Surrogate-model predictions

Within ML-estimated DFT-HSE06, a pair made of a magnesium substitutional on zinc and carbon in an interstitial position ($\mathrm{Mg_{Zn}}$–$\mathrm{C_{i}}$) in wurtzite zinc monoxide is found to have a binding energy (($\mathrm{Mg_{Zn}}$–$\mathrm{C_{i}}$)$^{2+}$ from $\mathrm{Mg_{Zn}}^{0}$ + $\mathrm{C_{i}}^{2+}$, positive if bound) of 0.07 eV. Within estimated DFT-HSE06, a pair made of an iron substitutional on zinc and antisite gallium on the zinc sublattice ($\mathrm{Fe_{Zn}}$–$\mathrm{Ga_{Zn}}$) in indium gallium zinc oxide (space group P2/m, #10) (ordered alloy) is found to have a binding energy (($\mathrm{Fe_{Zn}}$–$\mathrm{Ga_{Zn}}$)$^{2+}$ from $\mathrm{Fe_{Zn}}^{+}$ + $\mathrm{Ga_{Zn}}^{+}$, positive if bound) of -0.33 eV. Within estimated DFT-HSE06, interstitial Cl next to interstitial K in 4H-SiC (space group P63mc) is found to have a binding energy (($\mathrm{Cl_{i}}$–$\mathrm{K_{i}}$)$^{0}$ from $\mathrm{Cl_{i}}^{-}$ + $\mathrm{K_{i}}^{+}$, positive if bound) of 0.89 eV. Within surrogate DFT-HSE06, F on O's site next to Mg on Sn's site in rutile SnO2 (space group P42/mnm) is found to have a binding energy (($\mathrm{F_{O}}$–$\mathrm{Mg_{Sn}}$)$^{+}$ from $\mathrm{F_{O}}^{+}$ + $\mathrm{Mg_{Sn}}^{0}$, positive if bound) of 0.86 eV. Within ML-estimated DFT-HSE06, a pair made of a sulfur substitutional on nitrogen and nickel in an interstitial position ($\mathrm{S_{N}}$–$\mathrm{Ni_{i}}$) in 2H-aluminium nitride is found to have a binding energy (($\mathrm{S_{N}}$–$\mathrm{Ni_{i}}$)$^{+}$ from $\mathrm{S_{N}}^{+}$ + $\mathrm{Ni_{i}}^{0}$, positive if bound) of 0.22 eV. Within surrogate DFT-HSE06, a pair made of an indium substitutional on silicon and a sodium substitutional on hafnium ($\mathrm{In_{Si}}$–$\mathrm{Na_{Hf}}$) in zircon-type hafnium(IV) silicate is found to have a binding energy (($\mathrm{In_{Si}}$–$\mathrm{Na_{Hf}}$)$^{+}$ from $\mathrm{In_{Si}}^{0}$ + $\mathrm{Na_{Hf}}^{+}$, positive if bound) of 0.87 eV. A pair made of a lithium substitutional on zirconium and a niobium substitutional on zirconium ($\mathrm{Li_{Zr}}$–$\mathrm{Nb_{Zr}}$) in baddeleyite (zirconium(IV) oxide) was studied in estimated DFT-HSE06, where its binding energy (n-type limit, E$_{F}$ = E$_{c}$, positive if bound) equals -0.47 eV. A pair made of an iron substitutional on indium and a nitrogen substitutional on oxygen ($\mathrm{Fe_{In}}$–$\mathrm{N_{O}}$) in bixbyite diindium trioxide (space group Ia$\bar{3}$, #206) was studied in ML-DFT-HSE06, where its binding energy (($\mathrm{Fe_{In}}$–$\mathrm{N_{O}}$)$^{2+}$ from $\mathrm{Fe_{In}}^{0}$ + $\mathrm{N_{O}}^{2+}$, positive if bound) equals 1.24 eV.